a-SiO2/a-HfO2 (oxide layer: 50% Sc + 50% Mg) by ML-r2SCAN meta-GGA (remark: a learned potential made the glass; this method failed a lab check; the HfO2 is largely crystalline) -> ΔVt -0.258 V
ScTi2Se3 (space group No. 148) by ML-r2SCAN meta-GGA -> free-carrier plasma frequency 1.59 eV
Ti3Ge (space group No. 221) by ML-r²SCAN, quasi-harmonic to first order -> mean linear thermal expansion coefficient at 300 K from r2SCAN 9.4 ppm/°C
CsBiCo2F8 (space group No. 65) by ML-r²SCAN+U -> B0 61 GPa